Crystal; Space group; Method; Result
TcTeO₆F; P2₁/c, no. 14; ML-r2SCAN+rVV10; E_CB2 − E_CB1 0.01 eV
KYS₂ (0001) covered by InSe (0001) [P6₃/mmc]; -; ML-r2SCAN+rVV10 with HSE06 band edges; conduction-band edge of InSe above that of KYS₂ -3.31 eV
Hf₂NbAu; P4/mmm, no. 123; ML-r²SCAN; absorption cross section per particle volume (C_abs/V) for a small sphere immersed in water, 700 to 1350 nm 5.39 μm²/μm³
Pd₄Ag₃Te; I4/mmm, no. 139; ML-r²SCAN; interband imaginary permittivity ε″ at 0.75 eV 39.0